CsYSiS4 [P2_1], evaluated at temperature T = 300 K by ML-DFT-r2SCAN → four phonon percent of heat carrying phonons scattering 10